formula; symmetry; case; functional; result
Ba3Al2TeO9; P6_3mc; 300 K; ML-r2SCAN+U; isotopically pure κ_ph 3 W m-1 K-1
K6Si2O7; P2_1/c; temperature: 300; ML-r²SCAN; r2SCAN-BTE orientationally averaged lattice thermal conductivity at 300 K in the isotopically pure limit 0.9 W m-1 K-1
BaSr2O3; Immm; -; ML-r²SCAN; r2SCAN-BTE orientationally averaged lattice thermal conductivity at 300 K in the isotopically pure limit 4 W m-1 K-1
NaBa3BiO6 (sodium barium bismuth oxide); R-3c; 300 K; ML-r²SCAN; isotopically pure κ_ph 3.1 W m-1 K-1
Ca2Pb3S8; R-3m; at 300 K; ML-r2SCAN+rVV10; isotopically pure κ_ph 3 W m-1 K-1
LaYGa2O6 (lanthanum yttrium gallium oxide); Pmn2_1; -; ML-r²SCAN; r2SCAN-BTE orientationally averaged lattice thermal conductivity at 300 K in the isotopically pure limit 5 W m-1 K-1
BiP5O14; Pnma; at 300 K; ML-r2SCAN+rVV10; isotopically pure κ_ph 1.6 W m-1 K-1
Cs2Na2Te4PdPt; P-1; temperature: 300; ML-r2SCAN+rVV10; r2SCAN-BTE orientationally averaged lattice thermal conductivity at 300 K in the isotopically pure limit 0.5 W m-1 K-1
AlGe3N5; P2_1; temperature: 300; ML-r²SCAN; r2SCAN-BTE orientationally averaged lattice thermal conductivity at 300 K in the isotopically pure limit 76 W m-1 K-1
SnOF2; C222_1; 300 K; ML-r2SCAN+rVV10; isotopically pure κ_ph 4 W m-1 K-1
CsRbSc2O4 (cesium rubidium scandium oxide); P4/nmm; -; ML-r²SCAN; r2SCAN-BTE orientationally averaged lattice thermal conductivity at 300 K in the isotopically pure limit 4 W m-1 K-1
TaNiAl; F-43m; at 300 K; ML-r²SCAN; isotopically pure κ_ph 35 W m-1 K-1
Ca4SnAs4 (calcium tin arsenide); Pmma; temperature: 300; ML-r²SCAN; r2SCAN-BTE orientationally averaged lattice thermal conductivity at 300 K in the isotopically pure limit 1.8 W m-1 K-1
Sn2S3; Pnma; temperature: 300; ML-r2SCAN+rVV10; r2SCAN-BTE orientationally averaged lattice thermal conductivity at 300 K in the isotopically pure limit 2.1 W m-1 K-1
AlO(OH); Pmn2_1; -; ML-r²SCAN; r2SCAN-BTE orientationally averaged lattice thermal conductivity at 300 K in the isotopically pure limit 31 W m-1 K-1
MgAu2S2 (magnesium gold sulfide); P-1; 300 K; ML-r2SCAN+rVV10; isotopically pure κ_ph 1.9 W m-1 K-1